Machine-learning estimates for materials that may not exist (not simulated directly).

rhombohedral Sr3PdRhO6 (R-3c, #167) by ML-r²SCAN+U shifted to the HSE06 gap -> c-axis refractive index at 589 nm 2.16
RbSmO2 (R-3m) by ML-r²SCAN shifted to the HSE06 gap -> c-axis refractive index at 589 nm 1.83
CsMg4As3 (P4/mmm) by ML-r²SCAN shifted to the HSE06 gap -> c-axis refractive index at 589 nm 2.93
triclinic Ac9Y4Zn3In3S27 (P1, #1) by ML-r²SCAN shifted to the HSE06 gap -> c-axis refractive index at 589 nm 2.56
Rb2NiCl4 (I4/mmm) by ML-r²SCAN+U+rVV10 shifted to the HSE06 gap -> c-axis refractive index at 589 nm 1.70
Cs2Rb6Sb5Se15 (C2221) by ML-r²SCAN+rVV10 shifted to the HSE06 gap -> c-axis refractive index at 589 nm 2.66
BaCO3 (R-3c) by ML-r²SCAN shifted to the HSE06 gap -> c-axis refractive index at 589 nm 1.58
Eu3NbO7 (Cmcm) by ML-r²SCAN shifted to the HSE06 gap -> c-axis refractive index at 589 nm 2.18
FrCa7H2Pb3F19 (P4/mmm) by ML-r²SCAN shifted to the HSE06 gap -> c-axis refractive index at 589 nm 1.65
Tl3NbSe2S2 (Fmm2) by ML-r²SCAN+rVV10 shifted to the HSE06 gap -> c-axis refractive index at 589 nm 3.13
Rb2TlInBr4 (P2/m) by ML-r²SCAN+rVV10 shifted to the HSE06 gap -> c-axis refractive index at 589 nm 1.96
rhombohedral CdSe (R3m, #160) by ML-r²SCAN+rVV10 shifted to the HSE06 gap -> c-axis refractive index at 589 nm 2.68
tetragonal MnFe(SHfN)4 (I-4, #82) by ML-r²SCAN shifted to the HSE06 gap -> c-axis refractive index at 589 nm 3.02
KTaO3 (Cmcm) by ML-r²SCAN shifted to the HSE06 gap -> c-axis refractive index at 589 nm 2.10
monoclinic C24H12 (Pm, #6) by ML-r²SCAN shifted to the HSE06 gap -> c-axis refractive index at 589 nm 2.08
rhombohedral YHBr2 (R3m, #160) by ML-r²SCAN+rVV10 shifted to the HSE06 gap -> c-axis refractive index at 589 nm 2.10
triclinic K2Li3Tc10Ag5O40 (P1, #1) by ML-r²SCAN shifted to the HSE06 gap -> c-axis refractive index at 589 nm 2.20
KScO2 (Pbca) by ML-r²SCAN+U shifted to the HSE06 gap -> c-axis refractive index at 589 nm 1.78
orthorhombic CdZnSbI (Amm2, #38) by ML-r²SCAN+rVV10 shifted to the HSE06 gap -> c-axis refractive index at 589 nm 3.18
tetragonal Fr2EuBr4 (I4/mmm, #139) by ML-r²SCAN+rVV10 shifted to the HSE06 gap -> c-axis refractive index at 589 nm 1.71
hexagonal FrNiBr3 (P6_3/mmc, #194) by ML-r²SCAN+U+rVV10 shifted to the HSE06 gap -> c-axis refractive index at 589 nm 1.97
tetragonal PdHfAsO6 (P4_2nm, #102) by ML-r²SCAN+U shifted to the HSE06 gap -> c-axis refractive index at 589 nm 2.60
orthorhombic Sr3GeP4 (Pnma, #62) by ML-r²SCAN shifted to the HSE06 gap -> c-axis refractive index at 589 nm 3.71
trigonal Sc2Te3 (P-31c, #163) by ML-r²SCAN shifted to the HSE06 gap+SOC -> c-axis refractive index at 589 nm 3.88
orthorhombic Na3BaCa2Sb2As (Amm2, #38) by ML-r²SCAN+rVV10 shifted to the HSE06 gap -> c-axis refractive index at 589 nm 3.68
RbLiCd2O3 (P42/mnm) by ML-r²SCAN shifted to the HSE06 gap -> c-axis refractive index at 589 nm 2.04
trigonal AgTaWO6 (P-31c, #163) by ML-r²SCAN shifted to the HSE06 gap -> c-axis refractive index at 589 nm 2.22
tetragonal Tl2GaCl4F2 (I4/mmm, #139) by ML-r²SCAN+U+rVV10 shifted to the HSE06 gap -> c-axis refractive index at 589 nm 1.91
TiReO4 (I41md) by ML-r²SCAN shifted to the HSE06 gap -> c-axis refractive index at 589 nm 3.69
orthorhombic Cs2ZrPoS5 (Cmcm, #63) by ML-r²SCAN+rVV10 shifted to the HSE06 gap -> c-axis refractive index at 589 nm 3.02
orthorhombic Na2HgSe2 (Ibam, #72) by ML-r²SCAN shifted to the HSE06 gap+SOC -> c-axis refractive index at 589 nm 2.94
trigonal LiSbF6 (P-31c, #163) by ML-r²SCAN shifted to the HSE06 gap -> c-axis refractive index at 589 nm 1.44